# Values estimated by a neural network for real and hypothetical materials (not calculations)

We ran ML-r²SCAN on weberite cadmium pyroantimonate and found that its static dielectric constant ε_0 is 16.3.
When Ba2NdCrO6 (P-1) is calculated with ML-r2SCAN+U and HSE06, the static dielectric constant ε_0 is 41.4.
When Lu2PbSe4 (Pnma) is calculated with ML-r²SCAN, the static dielectric constant ε_0 is 43.0.
We ran ML-HSE on ThSn3O8 (P2/c) and found that its static dielectric constant ε_0 is 14.5.
We ran ML-r2SCAN+U, with HSE06's ε∞ on W2FeTl9O21 (C2221) and found that its static dielectric constant ε_0 is 30.0.
When Li2Ge2BiS5 (P-1) is calculated with ML-HSEsol, the static dielectric constant ε_0 is 22.4.
When Ho4Na5Ge4O16F (I-4) is calculated with ML-r²SCAN, the static dielectric constant ε_0 is 12.0.
When Cu2Mg4Hf3O15 (C2/m) is calculated with ML-HSE, the static dielectric constant ε_0 is 15.1.
When SrSiS3 (C2/m) is calculated with ML-r2SCAN and r2SCAN+rVV10, the static dielectric constant ε_0 is 11.2.
When TiGaAcCaO6 (P21/m) is calculated with ML-PBE0, the static dielectric constant ε_0 is 40.0.
When GdBa2SbO6 (Fm-3m) is calculated with ML-r²SCAN, the static dielectric constant ε_0 is 23.7.
When Tc8K7CsO32 (I41/amd) is calculated with ML-r²SCAN, the static dielectric constant ε_0 is 5.80.
We ran ML-r²SCAN on AuBaTeF (Cmme) and found that its static dielectric constant ε_0 is 13.2.
When Al3YTe6 (P2/m) is calculated with ML-r2SCAN and r2SCAN+rVV10, the static dielectric constant ε_0 is 10.2.
We ran ML-r2SCAN and r2SCAN+rVV10 on HfGe7Se16 (P-4) and found that its static dielectric constant ε_0 is 9.1.
We ran ML-r²SCAN on NbO(PO4) (niobyl phosphate) (C2) and found that its static dielectric constant ε_0 is 14.9.
When Sc2MoO6 (Cm) is calculated with ML-r2SCAN+U, with HSE06's ε∞, the static dielectric constant ε_0 is 21.6.
When Ca6Sr3Si5GeO21 (P-1) is calculated with ML-r²SCAN, the static dielectric constant ε_0 is 11.5.
We ran ML-r2SCAN and r2SCAN+rVV10 on Ba2AgAsS (P63/mmc) and found that its static dielectric constant ε_0 is 18.0.
We ran ML-r²SCAN on Ba2NdNbO6 (barium neodymium niobate) (P-3m1) and found that its static dielectric constant ε_0 is 53.0.
We ran ML-r2SCAN+U, with HSE06's ε∞ on Cr3V5Ti3O23 (Cm) and found that its static dielectric constant ε_0 is 19.3.
When Fr14BaCuSn7As15 (P2/m) is calculated with ML-r2SCANh, the static dielectric constant ε_0 is 11.7.
We ran ML-r2SCANh on InBiS3 (Pnma) and found that its static dielectric constant ε_0 is 29.1.
We ran ML-r2SCAN and HSE06 on RaCuS2O8 (P-1) and found that its static dielectric constant ε_0 is 8.0.